Estimated by a model fitted to DFT

Task: estimate the estimated r2SCAN+rVV10 result for P-3m1 Sc2C(01-11) on P63/mmc ZrNi3(0001).
Answer: interfacial work of separation 2.94 J/m^2

Q: What does estimated r2SCAN+rVV10 give for Pm-3m TiRe(111) on Pm-3m PdCu3(100)?
A: The interfacial work of separation is 4.01 J/m^2.

Q: What does estimated r2SCAN+rVV10 give for the NaMgF3(010)/Sr3Ti2O7(001) interface?
A: The interfacial work of separation is 1.97 J/m^2.

Task: estimate the estimated r2SCAN+rVV10 result for the Ni3P(100)/LiI(110) interface (remark: this method failed a lab check: work of separation).
Answer: interfacial work of separation 0.82 J/m^2

Q: What does estimated r2SCAN+rVV10 give for the SrPd2(100)/CoB(110) interface?
A: The interfacial work of separation is 2.94 J/m^2.

Q: What does estimated r2SCAN+rVV10 give for Pm-3m TbZn(110) on I4/mmm Ba3In2O6(001) (remark: this method failed a lab check: work of separation)?
A: The interfacial work of separation is 1.79 J/m^2.

Task: estimate the estimated r2SCAN+rVV10 result for the RbN3(001)/NaCl(100) interface.
Answer: interfacial work of separation 0.28 J/m^2

Task: estimate the estimated r2SCAN+rVV10 result for the Zr2Se(010)/GaGeTe(0001) interface (remark: this method failed a lab check: work of separation).
Answer: interfacial work of separation 1.32 J/m^2

Q: What does estimated r2SCAN+rVV10 give for the MnPt(001)/SrHg(111) interface?
A: The interfacial work of separation is 2.21 J/m^2.

Q: What does estimated r2SCAN+rVV10 give for Ce(111)/Li3PO4(010) (lithiophosphate type) (remark: this method failed a lab check: a work of adhesion's change between two substrates)?
A: The interfacial work of separation is 0.82 J/m^2.

Task: estimate the estimated r2SCAN+rVV10 result for P42/mnm IrO2(110) on Fm-3m Pd(100).
Answer: interfacial work of separation 2.33 J/m^2

Q: What does estimated r2SCAN+rVV10 give for the Nb(100)/HfRu(111) interface?
A: The interfacial work of separation is 4.7 J/m^2.

Task: estimate the estimated r2SCAN+rVV10 result for P31c Si3N4(10-10) on Pm-3m SrMnO3(110).
Answer: interfacial work of separation 3.15 J/m^2

Task: estimate the estimated r2SCAN+rVV10 result for Fm-3m HoS(100) on Fm-3m Cu(100).
Answer: interfacial work of separation 1.72 J/m^2

Q: What does estimated r2SCAN+rVV10 give for the BaNbO3(100)/RuAl(110) interface?
A: The interfacial work of separation is 2.42 J/m^2.

Q: What does estimated r2SCAN+rVV10 give for the TaTe2(20-1)/Nb5Ge3(110) interface?
A: The interfacial work of separation is 1.75 J/m^2.